# Surrogate-model predictions for real and hypothetical materials

1. Ni3Pd on amorphous HfSiO4: ML-DFT-r2SCAN (remark: a learned potential made the glass) unrelaxed work of separation 0.94 J/m²
2. largely disordered Zn₃Ca/HfO₂ gate stack, interfacial oxygen 7 nm⁻²: ML-DFT-r2SCAN (remark: a learned potential made the glass) unrelaxed work of separation 3.21 J/m²
3. Ti₃Hf/SiO₂ gate stack: ML-DFT-r2SCAN (remark: a learned potential made the glass) unrelaxed work of separation 3.49 J/m²
4. crystalline Mo₃TiN₄/SiO₂ gate stack: ML-DFT-r2SCAN (remark: a learned potential made the glass) unrelaxed work of separation 0.82 J/m²
5. Y₃Pt/SiO₂ gate stack: ML-DFT-r2SCAN (remark: a learned potential made the glass) unrelaxed work of separation 3.08 J/m²
6. largely disordered LuTi on amorphous HfO2 with 4.5 O/nm² between them: ML-DFT-r2SCAN (remark: a learned potential made the glass) unrelaxed work of separation 4.25 J/m²
7. crystalline PtTa/Al₂O₃ gate stack: ML-DFT-r2SCAN (remark: a learned potential made the glass) unrelaxed work of separation 3.06 J/m²
8. crystalline PdRe on amorphous ZrO2 with 7 O/nm² between them: ML-DFT-r2SCAN (remark: a learned potential made the glass) unrelaxed work of separation 2.25 J/m²
9. crystalline RuSb/ZrO₂ gate stack: ML-DFT-r2SCAN (remark: a learned potential made the glass) unrelaxed work of separation 0.43 J/m²
10. crystalline Mo₃W/HfO₂ gate stack: ML-DFT-r2SCAN (remark: a learned potential made the glass) unrelaxed work of separation 2.57 J/m²
11. HfMn/Al₂O₃ gate stack, interfacial oxygen 4.5 nm⁻²: ML-DFT-r2SCAN (remark: a learned potential made the glass) unrelaxed work of separation 3.01 J/m²
12. Fe₃Ni/SiO₂ gate stack: ML-DFT-r2SCAN (remark: a learned potential made the glass) unrelaxed work of separation 1.25 J/m²
13. crystalline Sc on amorphous ZrO2 with 7 O/nm² between them: ML-DFT-r2SCAN (remark: a learned potential made the glass) unrelaxed work of separation 4.16 J/m²
14. crystalline Zr₃In/Al₂O₃ gate stack, interfacial oxygen 7 nm⁻²: ML-DFT-r2SCAN (remark: a learned potential made the glass) unrelaxed work of separation 2.50 J/m²
15. crystalline TcTa on amorphous Al2O3: ML-DFT-r2SCAN (remark: a learned potential made the glass) unrelaxed work of separation 2.87 J/m²
16. Pb₃Lu/ZrO₂ gate stack: ML-DFT-r2SCAN (remark: a learned potential made the glass) unrelaxed work of separation 1.58 J/m²
17. crystalline Pd₃V/HfO₂ gate stack: ML-DFT-r2SCAN (remark: a learned potential made the glass) unrelaxed work of separation 2.21 J/m²
18. Mn3Co on amorphous ZrO2: ML-DFT-r2SCAN (remark: a learned potential made the glass) unrelaxed work of separation 2.77 J/m²
19. crystalline SbW/ZrO₂ gate stack: ML-DFT-r2SCAN (remark: a learned potential made the glass) unrelaxed work of separation 0.56 J/m²
20. crystalline Ir₃W/HfSiO₄ gate stack, interfacial oxygen 2 nm⁻²: ML-DFT-r2SCAN (remark: a learned potential made the glass) unrelaxed work of separation 1.30 J/m²
21. TaSr/ZrO₂ gate stack: ML-DFT-r2SCAN (remark: a learned potential made the glass) unrelaxed work of separation 2.89 J/m²
22. Lu3Cr on amorphous ZrO2: ML-DFT-r2SCAN (remark: a learned potential made the glass) unrelaxed work of separation 4.64 J/m²
23. Bi3Ta on amorphous HfO2: ML-DFT-r2SCAN (remark: a learned potential made the glass) unrelaxed work of separation 0.26 J/m²
24. crystalline Sb₃Y/Al₂O₃ gate stack, interfacial oxygen 2 nm⁻²: ML-DFT-r2SCAN (remark: a learned potential made the glass) unrelaxed work of separation 2.03 J/m²